According to ML-r2SCAN, K2Eu(CO3)2 (space group R-3m, No. 166) has a predicted bandgap energy of 0.57 eV.

According to ML-r2SCAN+rVV10, PVO2 (space group Pbcm, No. 57) has a predicted bandgap energy of 0.00 eV.

At the ML-r2SCAN level, Hf3Ru3GeP2 (space group P-62m) shows a predicted bandgap energy of 0.00 eV.

At the ML-r2SCAN+U level, C8H16CoO12 (space group P-1, No. 2) shows a predicted bandgap energy of 2.75 eV.

According to ML-r2SCAN+rVV10, Ca2TiRuO6 (space group Amm2) has a predicted bandgap energy of 0.00 eV.

According to ML-r2SCAN+rVV10, Ba5Te2Se2S (space group R32) has a predicted bandgap energy of 2.15 eV.

According to ML-r2SCAN+rVV10, the barium gallium palladium antimonide Ba2GaPd3Sb4 (space group P-4m2, No. 115) has a predicted bandgap energy of 0.00 eV.

According to ML-r2SCAN, the lanthanum beryllium phosphide La4BeP2 (space group Cmcm, No. 63) has a predicted bandgap energy of 0.00 eV.